# Machine-learning estimates for real and hypothetical materials

With ML-r²SCAN shifted to the HSE06 gap, we obtain for Na₇VN₄ (space group P4₂/nmc) an index of refraction at 589 nm for light polarized perpendicular to the c-axis of 2.28.
Calculations on Ag4RhSbCl12 (space group R-3c) with ML-r²SCAN+rVV10 shifted to the HSE06 gap yield an index of refraction at 589 nm for light polarized perpendicular to the c-axis of 2.07.
Calculations on SnCrTi(PO₄)₃ (space group R3c) with ML-r²SCAN+U shifted to the HSE06 gap yield an index of refraction at 589 nm for light polarized perpendicular to the c-axis of 1.82.
Calculations on ordered Cs₂Se₀.₅S₀.₅ (space group P4/mmm) with ML-r²SCAN+rVV10 shifted to the HSE06 gap yield an index of refraction at 589 nm for light polarized perpendicular to the c-axis of 1.95.
Calculations on ordered K₁.₅Na₀.₅S (space group R-3c) with ML-r²SCAN+rVV10 shifted to the HSE06 gap yield an index of refraction at 589 nm for light polarized perpendicular to the c-axis of 1.88.
Calculations on Sr₃MgIrO₆ (space group R-3c) with ML-r²SCAN+U shifted to the HSE06 gap yield an index of refraction at 589 nm for light polarized perpendicular to the c-axis of 1.55.
With ML-r²SCAN+rVV10 shifted to the HSE06 gap, we obtain for CsK₂Cl₃ (space group P-3m1) an index of refraction at 589 nm for light polarized perpendicular to the c-axis of 1.57.
With ML-r²SCAN shifted to the HSE06 gap, we obtain for CoGa₂Se₄ (space group I-4) an index of refraction at 589 nm for light polarized perpendicular to the c-axis of 2.80.
Calculations on MgPtTeO6 (space group P-31c) with ML-r²SCAN shifted to the HSE06 gap yield an index of refraction at 589 nm for light polarized perpendicular to the c-axis of 2.25.
Calculations on Fr₂ThF₆ (space group P-62m) with ML-r²SCAN shifted to the HSE06 gap yield an index of refraction at 589 nm for light polarized perpendicular to the c-axis of 1.59.
Calculations on AcGeTe₃ (space group P-31m) with ML-r²SCAN+rVV10 shifted to the HSE06 gap yield an index of refraction at 589 nm for light polarized perpendicular to the c-axis of 3.61.
Calculations on barium hexafluorostannate (space group R-3) with ML-r²SCAN shifted to the HSE06 gap yield an index of refraction at 589 nm for light polarized perpendicular to the c-axis of 1.51.